Estimated by a model fitted to DFT

When a hexagonal Be(0001)/cubic NaCl(100) junction is calculated with ML-predicted r2SCAN+rVV10 (remark: this method failed a lab check: work of separation), the separation work is 0.3 J m⁻².

When the lithium niobate-structured LiTaO3(11−20)–Al3Sc(111) interface is calculated with ML-predicted r2SCAN+rVV10 (remark: this method failed a lab check: a work of adhesion's change between two substrates), the ideal work of separation (W_sep) is 1.54 J m⁻².

We ran ML-predicted r2SCAN+rVV10 on a hexagonal Be(10-11)/cubic Mo3Ge(100) junction and found that its separation work is 3.76 J m⁻².

When an orthorhombic PtO2(010)/trigonal Hf2N2S(0001) junction is calculated with ML-predicted r2SCAN+rVV10, the separation work is 2.34 J m⁻².

We ran ML-predicted r2SCAN+rVV10 on Pm-3m ErMg(100) on Fm-3m HfC(100) and found that its separation work is 2.35 J m⁻².

When the spinel-structured MgAl2O4(001)–K(110) interface is calculated with ML-predicted r2SCAN+rVV10 (remark: this method failed a lab check: a work of adhesion's change between two substrates), the ideal work of separation (W_sep) is 0.34 J m⁻².

When an orthorhombic PtSi(101)/hexagonal ScB2(0001) junction is calculated with ML-predicted r2SCAN+rVV10, the separation work is 3.92 J m⁻².

When a cubic Pd3Sn(111)/413 MAX phase AlTi4N3(0001) junction is calculated with ML-predicted r2SCAN+rVV10, the separation work is 4.28 J m⁻².

We ran ML-predicted r2SCAN+rVV10 on P41212 Ti5Si4(001) on I4/mmm MoSi2(001) and found that its separation work is 3.57 J m⁻².

When the N-terminated TaN(0001) (tungsten carbide type)–Co(0001) interface is calculated with ML-predicted r2SCAN+rVV10 (remark: this method has passed no lab check, and failed one on pairs that react), the ideal work of separation (W_sep) is 3.7 J m⁻².

We ran ML-predicted r2SCAN+rVV10 on a cubic Mo3Ge(111)/hexagonal Mg(10-10) junction and found that its separation work is 2.57 J m⁻².

When a cubic PtAl(100)/trigonal HfTe2(0001) junction is calculated with ML-predicted r2SCAN+rVV10, the separation work is 0.79 J m⁻².